README: all listed values are machine-learned estimates of what the stated method would give and should not be cited as calculations or measurements. Some random noise has been added.

Modelling Tl(0001) deposited over 13.5 N atoms per square nanometre on rock salt-type TaN(110) (remark: not checked against measurements) with estimated r2SCAN, one finds that the relaxed film-substrate work of separation is 0.0 J/m2.
Estimated interfacial work of separation for the Rh(001)/polar orthorhombic hafnia-type ZrO2(100) stack with S impurities at 4.9e14 cm⁻² between the layers (remark: this method failed a lab check: a work of adhesion's change between two substrates) (estimated r2SCAN+rVV10): about 0.4 J/m².
Evaluating the relaxed separation energy per unit area for the Sb(0001)/W2C(111) (ζ-Fe2N structure) interface with 0.50 ML of B (remark: this method has passed no lab check, and failed one on pairs that react) with estimated r2SCAN+rVV10 gives about 1.44 J/m2.
For the Ag(001)/Al-ended 211 MAX-type Ti2AlC(0001) stack with 10.3 atoms of Cl per square nanometre between the layers (remark: not checked against measurements), we find the estimated r2SCAN work of separation to be 0.3 J/m2.
The estimated r2SCAN value of the relaxed separation work (lower of the values for leaving the impurity on the film or on the substrate) for the Nb(110)/fluorite-type CaF2(111) stack with 1/4 ML of O between the layers (remark: not checked against measurements) is about 0.7 J/m2.
The estimated r2SCAN+rVV10 data give the work of adhesion (energy per area to part the interface into relaxed surfaces, leaving the impurity where the energy is lower) for Os(0001) on C-ended WC(0001) (tungsten carbide structure) with F at 5.7 atoms per nm² between them (remark: this method has passed no lab check, and failed one on pairs that react) as 0.9 J/m2.
With exchange and correlation described by estimated r2SCAN, the relaxed separation energy per unit area for the W(110)/rock salt-type NbN(110) interface after the addition of S at an areal density of 9.7 nm^-2 (remark: not checked against measurements) is 1.2 J/m2.
Method: estimated r2SCAN; property: relaxed film-substrate work of separation; structure: the interface between Ta(110) and TiSi2(010) (C54 structure) containing 1.1e15 atoms/cm² of B (remark: not checked against measurements); value: 4.00 J/m².
Checked the estimated r2SCAN+rVV10 work of separation for an overlayer of Os(0001) on NiGe(111) (MnP structure) with 4.9 atoms of S per square nanometre at the buried interface (remark: this method has passed no lab check, and failed one on pairs that react) and got about 0.9 J/m².
The estimated r2SCAN data give the relaxed work of separation (cost per unit area of detaching the film, with the impurity on the more favourable face) for Pt(111) bonded to IrO2(110) (rutile structure) with an amount of S equivalent to 0.42 ML in between (remark: not checked against measurements) as about 0.5 J/m2.
According to estimated r2SCAN+rVV10, the relaxed interfacial work of separation for Au(111) on OsO2(110) (rutile structure) with F at an areal density of 8.5 nm^-2 between them (remark: this method has passed no lab check, and failed one on pairs that react) equals about 1.60 J/m2.
[estimated r2SCAN] The work of separation for an interface holding 10.5 atoms of H per square nanometre between Co(0001) and Ti-ended Mn5Si3-type Ti5Si3(0001) (remark: not checked against measurements) is 3.2 J/m2.
For the Bi(0001)/β-gallia-type Ga2O3(100) interface with an amount of Ti equivalent to 2.33 ML (remark: this method failed a lab check: a work of adhesion's change between two substrates), the estimated r2SCAN+rVV10 interfacial work of separation is 1.04 J/m².
[estimated r2SCAN+rVV10] The relaxed work of adhesion for a layer of Rh(001) on a substrate of LaPO4(010) (monazite structure) with Mn at a coverage of 0.17 ML sandwiched between them (remark: this method failed a lab check: a work of adhesion's change between two substrates) is 1.20 J/m2.
Estimated r2SCAN puts the work of separation (relaxed, with the impurity staying on whichever surface gives the lower energy) for Ni(111) deposited over 6.8 O atoms per square nanometre on Hf-ended SrHfO3(101) (orthorhombic perovskite structure) (remark: not checked against measurements) at 0.9 J/m2.
Based on estimated r2SCAN+rVV10, the work of separation (relaxed, with the impurity staying on whichever surface gives the lower energy) for an interface holding 2.9e14 C atoms per square centimetre between Al3Sc(111) and TiSi2(111) (C49 structure) (remark: this method has passed no lab check, and failed one on pairs that react) is estimated at 2.4 J/m².
